Values estimated by a neural network.

CuZn(110) deposited on rutile-type MgF2(101) by ML-r²SCAN+rVV10 (remark: this method failed a lab check) => work of separation 0.4 J/m2
Nb(110) deposited on BaO-terminated cubic perovskite-type BaZrO3(001) by ML-r²SCAN+rVV10 (remark: this method failed a lab check) => work of separation 1.0 J/m2
Al(111) deposited on fluorite-type CeO2(110) by ML-r²SCAN+rVV10 (remark: this method failed a lab check) => work of separation 2.0 J/m2
TiAl(101) deposited on monazite-type LaPO4(001) by ML-r²SCAN+rVV10 (remark: this method failed a lab check) => work of separation 1.0 J/m2
Pd(111) deposited on delafossite-type PtCoO2(11−20) by ML-r²SCAN+rVV10 (remark: this method failed a lab check) => work of separation 2.4 J/m2
CuPd(110) on LaPO4(001) (monazite structure) by ML-r²SCAN+rVV10 (remark: this method failed a lab check) => work of separation 0.8 J/m2
Cu3Au(111) deposited on orthorhombic perovskite-type SrHfO3(001) by ML-r²SCAN+rVV10 (remark: this method failed a lab check) => work of separation 1.1 J/m2
Cr(110) deposited on Co2Si-type Ni2Si(210) by ML-r²SCAN+rVV10 (remark: this method failed a lab check) => work of separation 4.2 J/m2